Estimated by a model fitted to DFT

crystal  space group  case  method  remark  result
HfO2  Pca21  nearest-neighbour configuration of the Na_i defect and W at a site normally held by Hf  surrogate HSE06  shallow levels aren't counted  E(+3/+2) − E_VBM 2.89 eV
wurtzite GaN  P63mc  complex of a Ge_Ga substitution and tantalum at a gallium site  surrogate HSE06  shallow levels aren't counted  +2/+1 level, VBM-referenced 2.51 eV
ZnTe  F-43m  Hf on Zn's site next to interstitial vanadium (V, which isn't a vacancy)  ML-estimated HSE06  shallow levels aren't counted  ε(+/0) − Ev 1.73 eV
diamond-cubic Ge  Fd-3m  P_Ge-Ta_Ge complex  surrogate HSE06  shallow levels aren't counted  +2/0 charge-state transition energy above the VBM 0.44 eV
rock-salt MgO  -  C-on-Mg substitution immediately neighbouring the Li_Mg substitutional defect  estimated HSE06  shallow levels aren't counted  ε(-2/-3) − E_V 6.04 eV
zinc-blende GaP  -  beryllium substituting for gallium next to a gallium vacancy  estimated HSE06  shallow levels aren't counted  thermodynamic 0/-1 level above the valence band 0.69 eV
α-quartz SiO2  -  single Li interstitial with the As_Si substitutional defect as its nearest neighbour  surrogate HSE06  shallow levels aren't counted  transition level above valence band (0/-2) 7.29 eV
wurtzite AlN  -  Re atom occupying an Al site beside B on the Al site  surrogate HSE06  shallow levels aren't counted  +2/+1 thermodynamic level (from VBM) 2.27 eV
bulk hexagonal BN  -  La_B-O_N complex  ML-HSE06  shallow levels aren't counted  E(+2/+1) − E_VBM 0.05 eV
4H-SiC  -  nearest-neighbor pair of a H_i interstitial and a Se atom occupying a C site  ML-HSE06  shallow levels aren't counted  position of the +3/+1 level above the VBM 0.58 eV
beta-Ga2O3  -  Ga_i-K_i complex  ML-estimated HSE06  shallow levels aren't counted  position of the +4/+2 level above the VBM 3.21 eV
zircon, ZrSiO4  -  La_Zr substitutional defect as a nearest neighbour of substitutional Ta on the Si site  estimated HSE06  shallow levels aren't counted  ε(-1/-2) − E_V 5.78 eV
β-Si3N4  P63/m  empty Si lattice site next to a vacant N site  ML-predicted HSE06  shallow levels aren't counted  transition level for -2/-3 relative to the VBM 2.74 eV
monoclinic ZrO2  P21/c  Nb on Zr's site next to interstitial Be  surrogate HSE06  shallow levels aren't counted  +3/+2 level relative to the VBM 3.38 eV
α-Al2O3  -  one Hf atom in place of a host Al atom and a single Fe atom replacing Al side by side  estimated HSE06  shallow levels aren't counted  transition level above valence band (-1/-2) 7.43 eV
quartz-type GeO2  -  Nb on Ge's site next to interstitial Co  ML-estimated HSE06  shallow levels aren't counted  E(0/-1) − E_VBM 5.3 eV
tetragonal SrTiO3  I4/mcm  one Li atom in place of a host Sr atom and the Si-on-Sr substitution on neighbouring sites  ML-estimated HSE06  shallow levels aren't counted  thermodynamic +2/+1 level above the valence band 0.31 eV
Hf0.5Zr0.5O2 in hafnia's polar orthorhombic form, with Hf and Zr in alternate (001) planes  -  Sr_Hf-V_Hf complex  estimated HSE06  shallow levels aren't counted  thermodynamic 0/-2 level above the valence band 1.5 eV
zincite (ZnO)  -  C_O-N_i complex  ML-estimated HSE06  shallow levels aren't counted  thermodynamic charge transition level (+1/0) from the valence band 1.93 eV
CuAu-type InGaAs2  -  Cd_Ga substitutional defect immediately neighbouring the Be-on-Ga substitution, an ordered alloy  estimated HSE06  shallow levels aren't counted  location of ε(0/-1) above the valence band edge 0.09 eV
c-In2O3  -  Be on In's site next to Sn on In's site  estimated HSE06  shallow levels aren't counted  +1/0 charge-state transition energy above the VBM 0.86 eV
rhombohedral LaAlO3  R-3c  complex of Y at a site normally held by Al and one C atom in place of a host O atom at nearest-neighbour separation  ML-predicted HSE06  shallow levels aren't counted  transition level above valence band (-1/-2) 3.55 eV
Si-I  -  interstitial K atom with the Cu_i defect as its nearest neighbour  ML-HSE06  shallow levels aren't counted  energy of the +1/0 transition above the valence band top 1 eV
CaF2  Fm-3m  Li interstitial adjacent to Ag occupying one Ca site  estimated HSE06  shallow levels aren't counted  (+2/+1) level measured from the valence band maximum 0.69 eV